At the ML-r2SCAN+rVV10 with HSE06 band edges level, a cubic AuZn(100)/hexagonal GaN(11-20) stack (remark: this method failed a lab check) shows an n-type barrier height of 1.20 eV.
According to ML-DD-r2SCANH with spin-orbit coupling, hexagonal Mo3B2O9 (P-62m) has an estimated energy gap of 2.36 eV.
According to ML-r²SCAN, tetragonal Sr2Cu4InNi3 (P-4m2) has a plasma frequency of 3.78 eV.
According to ML-r2SCAN+rVV10, non-crystalline (Al2O3)0.279(Nb2O5)0.189(HfO2)0.361(Y2O3)0.172 (remark: a learned potential made the glass) has an energy of formation from the elements of -3.40 eV per atom.
At the ML-r²SCAN level, the (110) surface of Ir3GeIn2 (Imm2) shows a surface energy γ of 1.39 J m⁻².
According to ML-r2SCAN+rVV10, Mg10Zr2Cu5Sn5Sb3Pd5 (R3m) has a plasma frequency of 3.43 eV.
At the ML-r²SCAN level, rhombohedral ordered Ba0.75Ca0.25Al0.25Ga0.75SiN3 (R3) shows a shear modulus of elasticity of 85 GPa.
At the ML-r2SCAN+rVV10 level, non-crystalline Ti42Ge35Sb23 (remark: a learned potential made the glass) shows an energy of formation from the elements of -0.21 eV per atom.
According to ML-r2SCAN+rVV10, aragonite-type LaBO3(011) covered by tetragonal Ta3B2(100) (remark: this method failed a lab check) has an interface separation energy of 1.69 J m⁻².
At the ML-r²SCAN level, largely disordered Y3Mo/a-SiO2 (remark: a learned potential made the glass; this method failed a lab check) shows an eWF of 3.12 eV.
According to ML-r²SCAN, InGaP2(001) covered by Sc3In has an interface energy E_int of -1.80 J m⁻².
At the ML-r2SCAN+U and HSE06 level, monoclinic Cr2Mn(SO4)2 (P2_1/m) shows a clamped-ion dielectric permittivity ε(∞) of 3.16.
According to ML-r²SCAN, Nb2MoZn (I4/mmm) has a bulk resistivity at room temperature of 26.6 μΩ·cm.
According to ML-r2SCAN+rVV10 with HSE06 band edges, RuAl(110) on LiTaO3(10−10) (lithium niobate structure) has an n-type barrier height of 1.41 eV.
According to ML-HSE06, monoclinic Ba2CaB6S12 (P2_1) has an estimated energy gap of 3.67 eV.
At the ML-HSE06 level, Nd4O4Se3 (Amm2) shows a clamped-ion dielectric permittivity ε(∞) of 6.77.